# Values estimated by a neural network for known or invented materials (not calculations)

With ML-r2SCAN meta-GGA, we obtain for orthorhombic Zr3InNi8Te2Se6 in Amm2, orthorhombic a longitudinal sound speed of 3.92 km/s.
With ML-r²SCAN+rVV10, we obtain for monoclinic Cs8BaCa3Th4S16 in P2/m, monoclinic an estimated least direct gap of 2.47 eV.
With ML-r²SCAN+U, we obtain for RbCeMn2Cl8 in C2/m an electron density of states mass of 13.8 m_e.
With ML-r²SCAN+rVV10 shifted to the HSE06 gap, we obtain for C28H32B2N8O2S4Sb in P-1 an estimated onset above band gap of 0.052 eV.
Calculations on tetragonal NiCu2Au in P4/mmm, tetragonal with ML-r2SCAN meta-GGA yield a lowest plasma frequency of 5.56 eV.
With ML-r2SCAN meta-GGA, we obtain for orthorhombic LaFe2NiGe2Ru in Imm2, orthorhombic a Poisson ratio of 0.294.
Calculations on HfGe2N4 in P-3m1 with ML-HSE06 hybrid DFT yield an estimated band gap with spin-orbit coupling of 2.34 eV.
With ML-r2SCAN meta-GGA, we obtain for orthorhombic Pd2Cu in Cmcm, orthorhombic an interband ε2 (1 eV) of 46.3.
Calculations on monoclinic sodium plumbate in C2/c, monoclinic with ML-r2SCAN meta-GGA yield an estimated least direct gap with spin-orbit coupling of 1.61 eV.
With ML-r²SCAN+rVV10, we obtain for a-HfTaSrSiOx (Hf:Ta:Sr:Si = 35:28:19:18) (remark: a learned potential made the glass) a mean bond length of 2.128 Å.
With ML-r2SCAN meta-GGA, we obtain for orthorhombic NaLiO in Cmce, orthorhombic a highest phonon frequency of 707 cm-1.
Calculations on BaNiGaO(PO4)2 in Pnma with ML-r²SCAN+U shifted to the HSE06 gap yield an onset of direct absorption at 10 per μm of 2.44 eV.